1. In0.875Al0.125As/In0.25Al0.75P on In0.269Ga0.731As(110): ML-HSE06 with spin–orbit coupling (remark: this method failed a lab check) conduction band offset of In0.25Al0.75P with respect to In0.875Al0.125As 0.45 eV
2. In0.5Al0.5As/In0.6875Al0.0625Ga0.25As on MgSe(110): ML-HSE06 with spin–orbit coupling (remark: this method failed a lab check) conduction band offset of In0.6875Al0.0625Ga0.25As with respect to In0.5Al0.5As -0.49 eV
3. In0.125Al0.25Ga0.625N/GaN, strained to AlN (0001): ML-HSE06 with spin–orbit coupling (remark: this method failed a lab check) conduction band offset of GaN with respect to In0.125Al0.25Ga0.625N 0.15 eV
4. Al0.4375In0.5625As/AlP, strained to InP (001): ML-HSE06 with spin–orbit coupling (remark: this method failed a lab check) conduction band offset of AlP with respect to In0.5625Al0.4375As -0.18 eV